{"compound": "ZrK2I4Cl2", "space_group": "C2/m", "method": "ML-r2SCAN+rVV10 shifted to the HSE06 gap", "zero-frequency electronic refractive index": 2.0}
{"compound": "Si18H12CuN6Se4", "space_group": "P-1", "method": "ML-r2SCAN+rVV10 shifted to the HSE06 gap", "zero-frequency electronic refractive index": 2.4}
{"compound": "SnVP3O12", "space_group": "R3c", "method": "ML-r2SCAN shifted to the HSE06 gap", "zero-frequency electronic refractive index": 1.9}
{"compound": "Ba2S5", "space_group": "Cc", "method": "ML-r2SCAN+rVV10 shifted to the HSE06 gap", "zero-frequency electronic refractive index": 2.2}
{"compound": "Cs2KSbBr6", "space_group": "P21/c", "method": "ML-r2SCAN+rVV10 shifted to the HSE06 gap", "zero-frequency electronic refractive index": 1.9}
{"compound": "K3Te3P2Cl8", "space_group": "P2", "method": "ML-r2SCAN+rVV10 shifted to the HSE06 gap", "zero-frequency electronic refractive index": 2.2}
{"compound": "Mg2Pt2W3MoS16", "space_group": "P-1", "method": "ML-r2SCAN+rVV10 shifted to the HSE06 gap", "zero-frequency electronic refractive index": 2.8}
{"compound": "Sr5Cd3Mn3Ti5O24", "space_group": "P1", "method": "ML-r2SCAN+U shifted to the HSE06 gap", "zero-frequency electronic refractive index": 2.3}
{"compound": "GaCa2SbO6", "space_group": "Cmcm", "method": "ML-r2SCAN+U shifted to the HSE06 gap", "zero-frequency electronic refractive index": 1.9}
{"compound": "AlBiTeCl4", "space_group": "I-4", "method": "ML-r2SCAN shifted to the HSE06 gap", "zero-frequency electronic refractive index": 2.2}
{"compound": "AgCsS4", "space_group": "P212121", "method": "ML-r2SCAN+rVV10 shifted to the HSE06 gap", "zero-frequency electronic refractive index": 2.2}
{"compound": "Ga3Cd2Na3Rb6P10", "space_group": "R3", "method": "ML-r2SCAN+rVV10 shifted to the HSE06 gap", "zero-frequency electronic refractive index": 2.6}
{"compound": "CaSrI4", "space_group": "R3m", "method": "ML-r2SCAN+rVV10 shifted to the HSE06 gap", "zero-frequency electronic refractive index": 1.9}
{"compound": "VNaCs2Br6", "space_group": "Fm-3m", "method": "ML-r2SCAN+U+rVV10 shifted to the HSE06 gap", "zero-frequency electronic refractive index": 1.8}
{"compound": "C30H28AuN8O6S2", "space_group": "P-1", "method": "ML-r2SCAN+rVV10 shifted to the HSE06 gap", "zero-frequency electronic refractive index": 1.9}
{"compound": "SbI2F5", "space_group": "P-1", "method": "ML-r2SCAN+rVV10 shifted to the HSE06 gap", "zero-frequency electronic refractive index": 1.9}
{"compound": "SnGaAsO6", "space_group": "P-31c", "method": "ML-r2SCAN+U shifted to the HSE06 gap", "zero-frequency electronic refractive index": 2.0}
{"compound": "Ta2CaK2O7", "space_group": "I4/mmm", "method": "ML-r2SCAN shifted to the HSE06 gap", "zero-frequency electronic refractive index": 1.9}
{"compound": "ScYCs2S4", "space_group": "P2/m", "method": "ML-r2SCAN shifted to the HSE06 gap", "zero-frequency electronic refractive index": 2.2}
{"compound": "BiMg2Cs2P", "space_group": "P4mm", "method": "ML-r2SCAN+rVV10 shifted to the HSE06 gap", "zero-frequency electronic refractive index": 2.7}
{"compound": "KBr", "space_group": "Pm-3m", "method": "ML-r2SCAN+rVV10 shifted to the HSE06 gap", "zero-frequency electronic refractive index": 1.7}
{"compound": "MoRb3F7", "space_group": "Cm", "method": "ML-r2SCAN+U shifted to the HSE06 gap", "zero-frequency electronic refractive index": 1.48}
{"compound": "GaRhSe", "space_group": "Pca21", "method": "ML-r2SCAN shifted to the HSE06 gap", "zero-frequency electronic refractive index": 4.5}
{"compound": "N24H42As2Br2Pd", "space_group": "P-1", "method": "ML-r2SCAN+rVV10 shifted to the HSE06 gap", "zero-frequency electronic refractive index": 1.7}
{"compound": "In2TeS2", "space_group": "I41md", "method": "ML-r2SCAN+rVV10 shifted to the HSE06 gap", "zero-frequency electronic refractive index": 2.4}
{"compound": "Ca2YNbO6", "space_group": "I4/m", "method": "ML-r2SCAN shifted to the HSE06 gap", "zero-frequency electronic refractive index": 2.0}
{"compound": "La2ZnVO6", "space_group": "P21/c", "method": "ML-r2SCAN+U shifted to the HSE06 gap", "zero-frequency electronic refractive index": 2.2}
{"compound": "ZrSr2Se4", "space_group": "Pbam", "method": "ML-r2SCAN+rVV10 shifted to the HSE06 gap", "zero-frequency electronic refractive index": 2.6}
{"compound": "MgMn2P2O8", "space_group": "C2/c", "method": "ML-r2SCAN+U shifted to the HSE06 gap", "zero-frequency electronic refractive index": 1.7}
{"compound": "Ca2Ge3O8", "space_group": "P-1", "method": "ML-r2SCAN+U shifted to the HSE06 gap", "zero-frequency electronic refractive index": 1.8}
{"compound": "SnGa2CoO6", "space_group": "R3", "method": "ML-r2SCAN+U shifted to the HSE06 gap", "zero-frequency electronic refractive index": 2.0}
{"compound": "YbI2 (ytterbium diiodide)", "space_group": "P-3m1", "method": "ML-r2SCAN shifted to the HSE06 gap+SOC", "zero-frequency electronic refractive index": 2.0}